Compound, Space group, Case, Method, Remark, Result
"Al0.125Ga0.875As0.8125P0.1875/In0.1875Al0.25Ga0.5625As0.5P0.5 heterojunction, strained to GaAs (110)", -, -, ML-HSE06 + spin-orbit coupling, this method failed a lab check, barrier height for electrons going from Al0.125Ga0.875As0.8125P0.1875 to In0.1875Al0.25Ga0.5625As0.5P0.5 0.16 eV
(HfO2)0.841(TiO2)0.082(Ta2O5)0.026(WO3)0.051 glass, -, -, ML-r²SCAN+rVV10, a learned potential made the glass, energy of formation -3.56 eV per atom
Y5Ga2Ge2, Cmce, (100) surface, ML-DFT (r2SCAN), -, WF 4.26 eV
"AgTaO3/SrSnO3 heterojunction, strained to LSAT (001)", -, -, an ML model of a dielectric-dependent hybrid + spin-orbit coupling, this method failed a lab check, barrier height for electrons going from AgTaO3 to SrSnO3 0.34 eV
amorphous B0.8Ca0.2O1.4 on monolayer WSe2, -, -, ML-r²SCAN with hybrid band edges, a learned potential made the glass; this method failed a lab check, barrier height for electrons going from WSe2 to B0.8Ca0.2O1.4 2.57 eV
tetragonal Zr12P2CS15, I4_1/a, -, ML-r²SCAN+rVV10, -, unscreened plasma frequency 2.27 eV
In0.3125Ga0.6875As/AlAs on GaSb(001), -, -, ML-HSE06 + spin-orbit coupling, this method failed a lab check, barrier height for holes going from In0.3125Ga0.6875As to AlAs 0.43 eV
rhombohedral As2Se2S, R-3m, "arsenic vacancy diffusion, ion charge: 3, path: the easiest", ML-HSE06 on a learned potential's paths, -, migration energy ΔEm 0.76 eV
LaCuO3 (01-12) contact to InGaO3 (0001), -, -, ML-r²SCAN+rVV10 with HSE06 band edges, this method failed a lab check, electron Schottky barrier 1.17 eV
KCuSb2, C2, (011) surface, ML-r²SCAN+rVV10, -, γ_surf 0.42 J m⁻²
hexagonal SnNi3LaO4, P6_3/mmc, -, ML-DFT (r2SCAN), -, shear modulus μ 44.8 GPa
orthorhombic Ca5P3H, Ama2, -, ML-r²SCAN+rVV10, -, estimated Eg 1.41 eV